Estimates for ideal, clean interfaces

## Sc2C(0001)/Ta2C(10-10) junction
estimated r2SCAN+rVV10 results
work of separation W_sep: 4.19 J m-2

## Zr2Ni(211)/Nb(100) junction
estimated r2SCAN+rVV10 results
work of separation W_sep: 3.81 J m-2

## Ge4As2Te7(0001)/GdVO4(100) junction
estimated r2SCAN+rVV10 results
work of separation W_sep: 0.31 J m-2

## NdHg(100)/Ta4AlC3(0001) junction
estimated r2SCAN+rVV10 results
work of separation W_sep: 3.02 J m-2

## Nb3Pt(110)/Pd2Si(10-10) junction
estimated r2SCAN+rVV10 results
work of separation W_sep: 4.16 J m-2

## Pnma CaZrO3(100) on Pnma GdScO3(001)
estimated r2SCAN+rVV10 results
work of separation W_sep: 3.04 J m-2

## Fm-3m ZrB12(100) on Pm-3m YZn(110)
estimated r2SCAN+rVV10 results
work of separation W_sep: 3.57 J m-2

## Zn(10-10)/SrMg2N2(0001) junction
estimated r2SCAN+rVV10 results
remark: this method failed a lab check: work of separation
work of separation W_sep: 1.08 J m-2

## Pbca PdSe2(001) on Pm-3m KTaO3(110)
estimated r2SCAN+rVV10 results
work of separation W_sep: 0.37 J m-2

## WTe2(001)/Er(0001) junction
estimated r2SCAN+rVV10 results
work of separation W_sep: 1.96 J m-2

## Cmcm CaSO4(100) on P63/mmc GaS(0001)
estimated r2SCAN+rVV10 results
work of separation W_sep: 0.24 J m-2

## MnBi(10-10)/InS(010) junction
estimated r2SCAN+rVV10 results
remark: this method failed a lab check: work of separation
work of separation W_sep: 1.07 J m-2

## Fm-3m KI(100) on Fd-3m Ca2Ta2O7(100)
estimated r2SCAN+rVV10 results
work of separation W_sep: 0.59 J m-2

## CoGe(100)/InBO3(10-11) junction
estimated r2SCAN+rVV10 results
remark: this method failed a lab check: work of separation
work of separation W_sep: 1.28 J m-2

## P-6m2 ZrTe(10-11) on P63/mmc K3P(10-10)
estimated r2SCAN+rVV10 results
remark: this method failed a lab check: work of separation
work of separation W_sep: 0.79 J m-2

## HfB12(110)/TbZn(110) junction
estimated r2SCAN+rVV10 results
work of separation W_sep: 3.78 J m-2

## Cu(111)/SmRh(111) junction
estimated r2SCAN+rVV10 results
work of separation W_sep: 3.09 J m-2

## Pm-3m YZn(110) on Ia-3 Dy2O3(110)
estimated r2SCAN+rVV10 results
remark: this method failed a lab check: work of separation
work of separation W_sep: 1.81 J m-2

## cubic BN(110)/MgTe2(110) junction
estimated r2SCAN+rVV10 results
work of separation W_sep: 0.35 J m-2

## Au(111)/V3S(110) junction
estimated r2SCAN+rVV10 results
work of separation W_sep: 2.43 J m-2

## HfIr3(111)/LaPt2(111) junction
estimated r2SCAN+rVV10 results
work of separation W_sep: 4.18 J m-2

## Pm-3m HfRu(100) on Cmc21 Si2N2O(110)
estimated r2SCAN+rVV10 results
remark: this method failed a lab check: work of separation
work of separation W_sep: 3.03 J m-2

## RuSb2(110)/tetragonal ZrO2(100) junction
estimated r2SCAN+rVV10 results
work of separation W_sep: 0.68 J m-2

## MnPt(001)/HfRu(100) junction
estimated r2SCAN+rVV10 results
work of separation W_sep: 4.39 J m-2